Estimated by a model fitted to DFT

Within ML-HSE06, Li occupying one Si site adjacent to one I atom in place of a host O atom in α-quartz SiO2 (remark: shallow levels aren't counted) is found to have a E(-1/-2) − E_VBM of 4.67 eV.
Within ML-HSE06, Ga substituting for O paired with Na at a site normally held by In at nearest-neighbour distance in bixbyite In2O3 is found to have a neutral binding energy of 5.26 eV.
Yttrium hopping via vacancies in ZnTe (space group F-43m) (zinc-blende, on Zn's site, paired with a vacancy of Zn, charge -1) was studied in ML-predicted r2SCAN, where its hopping barrier for long-range diffusion equals 1.47 eV.
Within ML-predicted HSE06, S in place of one C atom beside F replacing a C atom in 4H-SiC is found to have a charge-conserving binding energy for F_C(+1) + S_C(+1) → F_C–S_C(+2) of 0.89 eV.
Within ML-predicted HSE06, the C_O-Ca_Si complex in ZrSiO4 (space group I41/amd) (remark: shallow levels aren't counted) is found to have a transition level below conduction band (-2/-4) of 1.55 eV.
Within ML-HSE06, P on O's site next to a vacancy of Zr in baddeleyite (ZrO2) (remark: shallow levels aren't counted) is found to have a -3/-5 ionization level above the VBM of 3.83 eV.
The Al_Hf-F_i pair in HfSiO4 (space group I41/amd) was studied in estimated HSE06, where its fixed-charge binding energy (q = 0) equals 1.65 eV.
Within ML-predicted HSE06, a complex of Ni at an interstitial site and the N vacancy at nearest-neighbour separation in wurtzite GaN is found to have a binding energy (positive if they attract) (Fermi level at the valence band's top) of -1.16 eV.
A single F atom replacing O immediately neighbouring Hf substituting for Sn in litharge-type SnO was studied in surrogate HSE06, where its binding energy (positive if they attract) (F_O(+1) + Hf_Sn(0) → F_O–Hf_Sn(+1)) equals 0 eV.
Within ML-estimated HSE06, a complex of substitutional Si on the P site and Mg at a site normally held by In at nearest-neighbour separation in zinc-blende InP is found to have a complex binding energy for total charge +2 of 0.2 eV.
The +3 state of Lu_i in ZnO (space group P63mc) (wurtzite) was studied in ML-estimated r2SCAN, where its kinetic barrier to long-range diffusion equals 1.14 eV.
Within ML-predicted HSE06, a tin atom occupying a molybdenum site beside a lanthanum atom occupying a molybdenum site in 2H-MoS2 (space group P63/mmc) is found to have a binding energy (positive if they attract) (La_Mo(+1) + Sn_Mo(0) → La_Mo–Sn_Mo(+1)) of 0.7 eV.
Substitutional Be on the La site with C on the O sublattice as its nearest neighbour in rhombohedral perovskite LaAlO3 was studied in ML-HSE06 (remark: shallow levels aren't counted), where its -2/-3 ionization level above the VBM equals 3.6 eV.
Within ML-HSE06, a N atom at an interstitial site beside N on the C site in diamond (remark: shallow levels aren't counted) is found to have a (+1/0) level measured from the valence band maximum of 0.99 eV.
Within estimated HSE06, the S_O-V_O pair carrying total charge -2 in HfO2 (polar orthorhombic) is found to have an energy barrier for diffusion (excluding formation) of 3.32 eV.
The +1 state of the Cu interstitial in YF3 (space group Pnma) (orthorhombic) was studied in ML-r2SCAN, where its energy barrier for diffusion (excluding formation) equals 1.1 eV.
A complex of a Ta_Ga substitution and a Zn_Ga substitution in CuAu-I ordered InGaAs2 (space group P-4m2) (an ordered alloy) was studied in surrogate HSE06 (remark: shallow levels aren't counted), where its +1/0 thermodynamic level below the CBM equals 0 eV.
Within estimated HSE06, a nearest-neighbor pair of a manganese interstitial and scandium replacing an aluminum atom in θ-Al2O3 (remark: shallow levels aren't counted) is found to have a 0/-1 level relative to the VBM of 6.18 eV.
A complex of Sb on the Si site and a Cr atom at an interstitial site in diamond cubic Si (space group Fd-3m) was studied in surrogate HSE06, where its energy released by the reaction Sb_Si(+1) + Cr_i(0) → Sb_Si–Cr_i(+1) equals 0.08 eV.
Within ML-predicted HSE06, substitutional sulfur on the oxygen sublattice next to a fluorine atom at an interstitial site in bixbyite Y2O3 is found to have a charge-neutral pair binding energy of 1.33 eV.
Within ML-r2SCAN, vacancy-mediated Zn_Si (V_Si partner) in CoSi2 (space group Fm-3m) (fluorite-type) is found to have an activation energy for migration of 1.9 eV.
Within surrogate HSE06, S substituting for Ge directly beside interstitial O in Ge-I is found to have a pair binding energy (S_Ge(+1) + O_i(0) → S_Ge–O_i(+1)) of 0.47 eV.
Within surrogate HSE06, the nearest-neighbour pair of Li occupying one Ga site and the Na_Ga substitutional defect in zinc-blende GaAs (space group F-43m) (remark: shallow levels aren't counted) is found to have a transition level above valence band (-1/-2) of 0.46 eV.
Within estimated HSE06, the nearest-neighbour pair of B occupying one Al site and an extra Fe atom between lattice sites in wurtzite AlN (remark: shallow levels aren't counted) is found to have a +2/+1 transition level relative to the CBM (downward) of 3.89 eV.